formula; space group; system; theory; median speed (heat carriers) [km/s]
BiAgOTe; P4/nmm; at 300 kelvin; ML-DFT-r2SCAN; 1.59